Surrogate-model predictions for possibly hypothetical materials (not calculations):

Crystal, Symmetry, Theory, Static relative permittivity
Y2SeS2, "P-3m1, #164", ML-r2SCAN and r2SCAN+rVV10, 14.0
La2Gd2Cu2MnO10, "P2_1/c, #14", "ML-r2SCAN+U, with HSE06's ε∞", 23.3
Gd2Tc2Sn4SbO15, "P-1, #2", ML-r2SCAN+U and HSE06, 22.3
Mo5O12, "Ia-3d, #230", ML-r2SCAN+U and HSE06, 9.8
CdP2, "P4_32_12, #96", ML-DFT-r2SCAN, 10.5
SrHf2O8·H2O, P-1, ML-r2SCANh, 9.8
NiMnSiO4, "Pnma, #62", ML-r2SCAN+U and HSE06, 8.5
Ca7H12Br2, "P-6, #174", ML-r2SCANh, 10.0
Ni8SnO13, "P4_2/mcm, #132", ML-PBEsol+U, 12.4
BaCr(BO3)2, "Pnma, #62", ML-r2SCAN+U and HSE06, 12.1
double perovskite Ca2LuSbO6, -, ML-DFT-r2SCAN, 17.4
TlAlSiO4, "R3c, #161", ML-r2SCANh, 9.9
Li4Fe3Si3O12Br, "P-43n, #218", ML-DFT-r2SCAN, 6.35
Ba2SiP2, "P2_1/c, #14", ML-r2SCAN and r2SCAN+rVV10, 16.4
CsRb2MoO5, I4/mcm, ML-r2SCAN+U and HSE06, 7.6
TiSn2O6, "C2, #5", ML-DFT-r2SCAN, 16.5